Machine-learning estimates, not calculations

4H-SiC, vacancy-mediated rhenium diffusion on the carbon sublattice, q = -2 by ML-predicted r²SCAN => migration barrier 3.7 eV